formula & functional & remark & density [g/cm^3] \\
\hline
melt-quenched amorphous Hf$_{23.3}$La$_{8.5}$Y$_{3.5}$O$_{64.7}$ & ML-r2SCAN+rVV10 & a learned potential made the glass & 8.19 \\
amorphous Al39Ca37Si24 oxynitride with 14% N & ML-r2SCAN+rVV10 & a learned potential made the glass & 2.89 \\
melt-quenched amorphous germanium-tellurium-selenium (4 at.% Ge, 7 at.% Te and 89 at.% Se) & ML-r2SCAN+rVV10 & a learned potential made the glass & 4.32 \\
melt-quenched amorphous Al$_{23.6}$Si$_{15.7}$O$_{48.6}$N$_{12.1}$ & ML-r2SCAN+rVV10 & a learned potential made the glass & 2.90 \\
melt-quenched amorphous Hf$_{30.6}$Mg$_5$O$_{61.2}$N$_{3.2}$ & ML-r2SCAN+rVV10 & a learned potential made the glass & 9.00 \\
melt-quenched amorphous Si$_{25.8}$Ta$_{6.5}$O$_{67.7}$ & ML-r2SCAN+rVV10 & a learned potential made the glass & 3.31 \\
amorphous Mg$_{0.67}$B$_{0.26}$P$_{0.07}$O$_{1.235}$ & ML-r2SCAN+rVV10 & a learned potential made the glass & 2.79 \\
melt-quenched amorphous silicon-antimony-tellurium (37 at.% Si, 37 at.% Sb and 26 at.% Te) & ML-r2SCAN+rVV10 & a learned potential made the glass & 4.87 \\
amorphous Pb62Bi38 oxide & ML-r2SCAN+rVV10 & a learned potential made the glass & 8.21 \\
melt-quenched amorphous germanium-antimony-tellurium (29 at.% Ge, 17 at.% Sb and 54 at.% Te) & ML-r2SCAN+rVV10 & a learned potential made the glass & 5.68 \\
melt-quenched amorphous Zn$_{16.9}$Al$_{13.4}$Sc$_{13}$O$_{56.6}$ & ML-r2SCAN+rVV10 & a learned potential made the glass & 4.16 \\
amorphous Si62Ti21Ba17 oxide & ML-r2SCAN+rVV10 & a learned potential made the glass & 3.18 \\
amorphous nickel-tungsten-molybdenum (43 at.% Ni, 38 at.% W and 19 at.% Mo) & ML-r2SCAN meta-GGA & a learned potential made the glass & 13.93 \\
melt-quenched amorphous Hf$_{23.7}$Si$_{6.7}$Y$_{6.7}$O$_{47.9}$N$_{15.1}$ & ML-r2SCAN+rVV10 & a learned potential made the glass & 7.76 \\
amorphous Fe77Al23 oxynitride with 47% N & ML-r2SCAN+rVV10 & a learned potential made the glass & 4.76 \\
melt-quenched amorphous iron-silicon-boron-phosphorus (21 at.% Fe, 34 at.% Si, 37 at.% B and 8 at.% P) & ML-r2SCAN meta-GGA & a learned potential made the glass & 4.74 \\
amorphous Ca57Si43 oxynitride with 39% N & ML-r2SCAN+rVV10 & a learned potential made the glass & 2.95 \\
amorphous Al56Ca28B16 oxide & ML-r2SCAN+rVV10 & a learned potential made the glass & 2.83 \\
amorphous calcium-strontium-lanthanum-boron (73 at.% Ca, 22 at.% Sr, 3 at.% La and 2 at.% B) & ML-r2SCAN meta-GGA & a learned potential made the glass & 2.21 \\
melt-quenched amorphous antimony-phosphorus-tellurium-selenium (18 at.% Sb, 31 at.% P, 5 at.% Te and 46 at.% Se) & ML-r2SCAN+rVV10 & a learned potential made the glass & 4.37 \\
melt-quenched amorphous Si$_{36.8}$B$_{1.9}$O$_{30.6}$N$_{30.6}$ & ML-r2SCAN+rVV10 & a learned potential made the glass & 2.68 \\
amorphous Si$_{0.61}$B$_{0.23}$Al$_{0.16}$O$_{1.805}$ & ML-r2SCAN+rVV10 & a learned potential made the glass & 2.18 \\
melt-quenched amorphous Hf$_{27.7}$Y$_{8.8}$O$_{53.4}$N$_{10.2}$ & ML-r2SCAN+rVV10 & a learned potential made the glass & 8.61 \\
melt-quenched amorphous W$_9$Nb$_{7.5}$Zr$_{7.2}$B$_{6.3}$O$_{69.9}$ & ML-r2SCAN+rVV10 & a learned potential made the glass & 4.60 \\
melt-quenched amorphous Ta$_{15.9}$P$_{9.3}$Ba$_{5.9}$O$_{68.9}$ & ML-r2SCAN+rVV10 & a learned potential made the glass & 5.75 \\
melt-quenched amorphous Hf$_{28.2}$Y$_{3.9}$Zr$_{3.6}$O$_{54}$N$_{10.3}$ & ML-r2SCAN+rVV10 & a learned potential made the glass & 8.80 \\
amorphous nickel-cobalt-boron (55 at.% Ni, 23 at.% Co and 22 at.% B) & ML-r2SCAN meta-GGA & a learned potential made the glass & 8.35 \\
amorphous Ta81Si19 oxynitride with 25% N & ML-r2SCAN+rVV10 & a learned potential made the glass & 7.30 \\
amorphous calcium-zirconium-titanium-tantalum (41 at.% Ca, 22 at.% Zr, 21 at.% Ti and 16 at.% Ta) & ML-r2SCAN meta-GGA & a learned potential made the glass & 4.33 \\
melt-quenched amorphous Si$_{15.1}$Al$_{14.8}$Ti$_{4.7}$Y$_{1.4}$O$_{64}$ & ML-r2SCAN+rVV10 & a learned potential made the glass & 2.87 \\
melt-quenched amorphous WO$_{3}$–SiO$_{2}$ (67 mol% WO$_{3}$, 33 mol% SiO$_{2}$) & ML-r2SCAN+rVV10 & a learned potential made the glass & 4.52 \\
amorphous Hf49Sb22Bi15Zr14 oxide & ML-r2SCAN+rVV10 & a learned potential made the glass & 7.84 \\